Estimates for ideal, clean interfaces

Calculations on Pbam Ru5Si3(010) on Ibam SiSe2(110) with surrogate r2SCAN+rVV10 (remark: this method failed a lab check: work of separation) yield a work of separation of 1.19 J/m². With surrogate r2SCAN+rVV10, we obtain for R-3m Sr2NBr(10-14) on Fm-3m Li2Se(110) a work of separation of 0.72 J/m². Calculations on P63/mmc Dy(0001) on Fm-3m PrH2(110) with surrogate r2SCAN+rVV10 yield a work of separation of 1.88 J/m². With surrogate r2SCAN+rVV10, we obtain for C2/m CoGe(100) on Fm-3m Rh(111) a work of separation of 3.87 J/m². With surrogate r2SCAN+rVV10, we obtain for I-43d Y2C3(110) on Fm-3m Ni(110) a work of separation of 3.48 J/m². Calculations on Fd-3m YIr2(100) on R-3m Bi2Se3(0001) with surrogate r2SCAN+rVV10 (remark: this method failed a lab check: work of separation) yield a work of separation of 1.74 J/m². With surrogate r2SCAN+rVV10, we obtain for Fm-3m PtSn2(111) on F-43m AlSb(111)A (remark: this method failed a lab check: work of separation) a work of separation of 1.08 J/m². With surrogate r2SCAN+rVV10, we obtain for C2/m Nb2Se(001) on P63/mmc Ho(10-11) a work of separation of 2.21 J/m². With surrogate r2SCAN+rVV10, we obtain for Im-3m Ta(100) on Fm-3m Li2Te(111) (remark: this method failed a lab check: work of separation) a work of separation of 0.99 J/m². Calculations on Cu3Au(111)/HfSiO4(100) with surrogate r2SCAN+rVV10 (remark: this method failed a lab check: a work of adhesion's change between two substrates) yield a work of separation of 0.77 J/m². Calculations on Pm-3m RuAl(110) on Fm-3m Rh2P(111) with surrogate r2SCAN+rVV10 yield a work of separation of 3.21 J/m². With surrogate r2SCAN+rVV10, we obtain for P6/mmm YB2(10-11) on Fm-3m DyH2(111) a work of separation of 1.76 J/m². Calculations on Pca21 ZrO2(100) on Fm-3m KI(100) with surrogate r2SCAN+rVV10 yield a work of separation of 0.45 J/m². Calculations on Ni(001)/Sc-terminated ScB2(0001) with surrogate r2SCAN+rVV10 (remark: this method has passed no lab check, and failed one on pairs that react) yield a work of separation of 4.49 J/m². Calculations on Ba(110)/HfN(001) with surrogate r2SCAN+rVV10 (remark: this method has passed no lab check, and failed one on pairs that react) yield a work of separation of 1.05 J/m². Calculations on I4/mcm CuAl2(110) on P63/mmc V2AlC(0001) with surrogate r2SCAN+rVV10 yield a work of separation of 4.51 J/m². Calculations on R-3c Al2O3(01-12) on Pmmn CrSBr(001) with surrogate r2SCAN+rVV10 yield a work of separation of 0.37 J/m². Calculations on Fd-3m YPt2(110) on Fm-3m Yb(110) with surrogate r2SCAN+rVV10 yield a work of separation of 2.91 J/m². Calculations on Fm-3m Co2FeAl(110) on P42/mnm IrO2(100) with surrogate r2SCAN+rVV10 yield a work of separation of 3.24 J/m². Calculations on P4/mbm Hf3Si2(110) on Pm-3m Ni3Ge(110) with surrogate r2SCAN+rVV10 yield a work of separation of 5.55 J/m². With surrogate r2SCAN+rVV10, we obtain for Fm-3m YB12(110) on Pm-3m Ti3AlC(110) a work of separation of 6.04 J/m². Calculations on P63/mmc Ta2AlC(0001) on I4/mmm Sr2ZnN2(110) with surrogate r2SCAN+rVV10 (remark: this method failed a lab check: work of separation) yield a work of separation of 3.72 J/m². Calculations on Pm-3m CoGa(110) on Pm-3m Cu3Au(100) with surrogate r2SCAN+rVV10 yield a work of separation of 3.32 J/m². Calculations on Fm-3m Pt(111) on P-3m1 Ta2C(01-11) with surrogate r2SCAN+rVV10 yield a work of separation of 4.77 J/m².